Estimates only: a machine-learned model predicted what each named method would give, and no value below is a calculation or measurement. Some random noise has been added.

In the case of β-YF3-structured YF3(111) covered first with S at 0.40 monolayer coverage and then with Au(001) (remark: not checked against measurements), the interfacial work of separation (both surfaces relaxed, impurity retained by the one that binds it more strongly) from surrogate DFT (r2SCAN) is 0.03 J m⁻².
Next is RuAl(110) on orthorhombic perovskite-structured YAlO3(100) with Cr at 0.42 monolayer coverage between them (remark: this method failed a lab check: a work of adhesion's change between two substrates), where surrogate r²SCAN+rVV10 puts the relaxed film-substrate work of separation at about 1.6 J m⁻².
At the surrogate r²SCAN+rVV10 level, the relaxed work of separation (impurity left on the energetically preferred surface) for the interface between Au(111) and tungsten carbide-structured MoC(10-10) containing C at 8.9 atoms per nm² (remark: this method has passed no lab check, and failed one on pairs that react) is 0.4 J m⁻².
Our surrogate DFT (r2SCAN) estimate of the relaxed separation work for a layer of Sr(111) on a substrate of CuAl2-structured W2B(101) with O at an areal density of 10.7 nm^-2 sandwiched between them (remark: not checked against measurements) is 1.2 J m⁻².
For the relaxed adhesion energy (work per area to split the interface, minimized over which surface keeps the impurity) of Ta-terminated ε-Fe2N-structured Ta2N(0001) coated with Sn(100), with S impurities at 1.3e15 cm⁻² at the boundary (remark: not checked against measurements), surrogate DFT (r2SCAN) yields 0.6 J m⁻².
If you need the separation energy per unit area (after relaxation, impurity kept on the side that minimizes the energy) for the NiAl(110)/WSi-terminated W5Si3-structured W5Si3(110) stack with 4.5 atoms/nm² of Mg between the layers (remark: not checked against measurements), surrogate DFT (r2SCAN) gives about 1.6 J m⁻².
The surrogate DFT (r2SCAN) number for the relaxed work of separation of the interface between Ni(111) and rock salt-structured VN(110) containing 1.2e15 atoms/cm² of F (remark: not checked against measurements) is 0.0 J m⁻².
Checked the surrogate DFT (r2SCAN) relaxed work of adhesion for the Ta(110)/molybdenum disilicide-structured MoSi2(001) boundary decorated with F at 0.42 monolayer coverage (remark: not checked against measurements) and got 1.4 J m⁻².
With exchange and correlation described by surrogate DFT (r2SCAN), the relaxed adhesion energy (work per area to split the interface, minimized over which surface keeps the impurity) for β-YF3-structured YF3(010) coated with TiAl(101), with F at an areal density of 7.2 nm^-2 at the boundary (remark: not checked against measurements) is about 0.45 J m⁻².
The surrogate DFT (r2SCAN) value of the relaxed work of separation (cost per unit area of detaching the film, with the impurity on the more favourable face) for an interface holding O at an areal density of 8.2 nm^-2 between Ti(0001) and rutile-structured SnO2(110) (remark: not checked against measurements) is 4.8 J m⁻².
Surrogate r²SCAN+rVV10 | an interface holding a sheet density of 5.0e14 Cr atoms per cm² between TiN(001) and rutile-structured OsO2(110) (remark: this method has passed no lab check, and failed one on pairs that react) | interfacial work of separation | about 2.4 J m⁻²
Based on surrogate DFT (r2SCAN), the interfacial work of separation for the Ag(111)-on-fluorite-structured NiSi2(111) interface carrying O impurities at 8.0e14 cm⁻² (remark: not checked against measurements) is estimated at 0.9 J m⁻².
What does surrogate r²SCAN+rVV10 give for the relaxed adhesion energy (work per area to split the interface, minimized over which surface keeps the impurity) of W(110)/rock salt-structured MgO(110) with 1.3e15 H atoms per square centimetre between film and substrate (remark: this method failed a lab check: a work of adhesion's change between two substrates)? 0.93 J m⁻².
Q: What is the surrogate DFT (r2SCAN) work of separation (relaxed, with the impurity staying on whichever surface gives the lower energy) for Sn(100) on anti-anatase-structured Mo2N(100) with 7.0 F atoms per square nanometre between them (remark: not checked against measurements)? A: about 0.2 J m⁻².
